ML estimates.

With ML-r2SCAN, we obtain for RbIn3As2Te2 [I-4m2] a shear modulus μ of 17.0 GPa.

Calculations on Y2Sc3Ge4 [Pnma] with ML-r2SCAN yield a shear modulus μ of 52 GPa.